Values estimated by a neural network for real and hypothetical materials (not simulated directly).

La4Co3Au (Pmm2, #25) | ML-DFT-r2SCAN | solar absorptance αs (opaque): 40 %
BaSiIn3 (Pnma, #62) | ML-DFT-r2SCAN | Fermi-level density of states: 0.31 per eV per atom
InGe2Sb3 (I4/mmm) | ML-r2SCAN+rVV10 | ρ × λ (worst axis): 13 ×10⁻¹⁶ Ω m²
Li3Zn2PaS6 (C2/m, #12) | ML-r2SCAN shifted to the HSE06 gap | Δn at 589 nm: 0.13
SrCuAl4 (Cmcm) | ML-DFT-r2SCAN (remark: probably metallic, and in good metals electrons carry most of the heat) | minimum lattice thermal conductivity: 1.1 W m-1 K-1
La2TiPt3Fe4 (P-4m2, #115) | ML-DFT-r2SCAN | ε2^inter(3 eV): 14
LaIn2Sb (P4/mmm) | ML-r2SCAN+rVV10 | solar absorptance αs (opaque): 27 %
BaNiCuAs2 (I-4m2, #119) | ML-DFT-r2SCAN | cohesive energy per atom: 3.9 eV per atom